SrTiO3/NaTaO3 heterostructure, (001) orientation, at the in-plane lattice constant of SrTiO3 | an ML model of a dielectric-dependent hybrid + spin-orbit coupling (remark: this method failed a lab check) | conduction-band edge of NaTaO3 above that of SrTiO3 0.4 eV
MgSiAs2(110)/BaZrN2(001) | ML-r2SCAN+rVV10 with HSE06 band edges | valence-band edge of MgSiAs2 above that of BaZrN2 -0.8 eV